Approximate values from a learned model for known or invented materials (not calculations).

At the ML-r2SCAN+rVV10 with HSE06 band edges level, the NaCl(100) [Fm-3m]/CuGaS2(101) [I-42d] interface shows a valence offset (film less substrate) of -2.74 eV.
At the ML-r2SCAN+D3 level, Sn–Se glass (27 at.% Sn and 73 at.% Se) (remark: a learned potential made the glass) shows a formation energy of -0.20 eV/atom.
According to ML-r2SCAN, Sn and U on each other's sites in U3H3Sn4 (I-43d) (charge: 0) has an energy to exchange two nearby atoms of 3.19 eV.
According to ML-HSE06 + spin-orbit coupling, the InxGa1−xAs (x = 0.125)/In0.1875Al0.3125Ga0.5P heterojunction on In0.375Al0.625Sb(001) (remark: this method failed a lab check) has a hole barrier from the first layer into the second of 0.34 eV.